Surrogate-model predictions

1. HfO2 (space group Pca21), copper interstitial beside a Ca_Hf substitution: surrogate HSE06 binding energy (positive if they attract) (Ca_Hf(-2) + Cu_i(+1) → Ca_Hf–Cu_i(-1)) 0.66 eV
2. ZrO2 (space group P42/nmc), C_O–V_O pair in charge state 0, tetragonal: surrogate HSE06 diffusion barrier 1.49 eV
3. SiC, Sc on Si moving with a neighbouring V_Si [0], 3C: ML-predicted HSE06 migration barrier 5.97 eV
4. zinc-blende AlAs, +2 state of Ca(i): estimated r2SCAN kinetic barrier to long-range diffusion 1.56 eV